Estimates, from a fitted model

Columns: ML-estimated phonon thermal conductivity [W/(m K)]; ML-estimated bulk modulus [GPa]; ML-estimated Debye temperature [K]
GaNbRu2 6.4 260 441
AuGa3 1.6 80 215
RuSe0.2S1.77 18 180 517
NaSc2SbTe3S2 1.4 40 219
Nb0.774V0.086RhSb 3.6 140 285
Cu0.13Ag0.87InTe2 1.2 36 163
Ba5In4Se10 0.72 36 177
As2MgSn 9 54 265
Ta0.81Co0.96Ni0.04Sb 2.7 150 321
ordered Ba0.5Sr0.5ZnGe 2.2 46 262
BePSm 14 100 493
ScVFe2Sb2 (Pmn21) 4.8 100 314
Ba0.92Os4Sb12.01Ge0.03 2.0 110 264
LaSeTi 5.1 71 250
ErZrCu4 3.7 110 284
AuCeSi2 3.7 110 288